Machine-learning estimates, not calculations

Pnnm PtGe2(110) on I4/mmm SnF4(001) / ML-r2SCAN+rVV10 (remark: this method failed a lab check: work of separation) / work of separation 0.31 J m-2
film of hexagonal LiPd (0001) on cubic BaMoO3 (100) / ML-r2SCAN+rVV10 / work of separation 1.87 J m-2
film of tetragonal NbIr (101) on trigonal CaZn2As2 (0001) / ML-r2SCAN+rVV10 (remark: this method failed a lab check: work of separation) / work of separation 2.03 J m-2
film of cubic SmRh (100) on tetragonal TaRu (101) / ML-r2SCAN+rVV10 / work of separation 4.31 J m-2
Pnma Cr3C2(001) on Fd-3m ZrMo2(111) / ML-r2SCAN+rVV10 / work of separation 5.55 J m-2
film of orthorhombic TiB (101) on cubic VTc (110) / ML-r2SCAN+rVV10 / work of separation 4.72 J m-2
film of tetragonal FePd (101) on rhombohedral Ba2PCl (10-14) / ML-r2SCAN+rVV10 (remark: this method failed a lab check: work of separation) / work of separation 1.41 J m-2
film of hexagonal YCu5 (11-21) on hexagonal Co (10-10) / ML-r2SCAN+rVV10 / work of separation 3.3 J m-2
film of tetragonal IrO2 (101) on hexagonal MoP (10-10) / ML-r2SCAN+rVV10 / work of separation 2.7 J m-2
RuAl (110)/SrMoO4 (112) / ML-r2SCAN+rVV10 (remark: this method failed a lab check: a work of adhesion's change between two substrates) / work of separation 0.82 J m-2
CuAu(101) on YB-ended YB2(11−21) (aluminium diboride structure) / ML-r2SCAN+rVV10 (remark: this method has passed no lab check, and failed one on pairs that react) / work of separation 2.51 J m-2
film of orthorhombic NiSb2 (101) on cubic ZrW2 (111) / ML-r2SCAN+rVV10 / work of separation 3.2 J m-2
film of cubic Ba3SnO (110) on tetragonal HgCdTe2 (112) [zincblende (110)] / ML-r2SCAN+rVV10 (remark: this method failed a lab check: work of separation) / work of separation 1.13 J m-2
film of cubic Fe3Al (110) on tetragonal NdSF (001) / ML-r2SCAN+rVV10 (remark: this method failed a lab check: work of separation) / work of separation 1.65 J m-2
film of tetragonal MoO2 (101) on rhombohedral Al6Ge5 (10-11) / ML-r2SCAN+rVV10 (remark: this method failed a lab check: work of separation) / work of separation 2.12 J m-2
P-6m2 ZrTe(10-11) on Fm-3m LiF(100) / ML-r2SCAN+rVV10 (remark: this method failed a lab check: work of separation) / work of separation 0.52 J m-2